Estimates for ideal, clean interfaces

estimated r2SCAN+rVV10 run on cubic tantalum carbide (100) on trigonal titanium diselenide (0001) finished: work of separation = 1.11 J/m^2
estimated r2SCAN+rVV10 run on I4/mcm Hf2Si(211) on Pm-3m TbHg(110) finished: work of separation = 2.62 J/m^2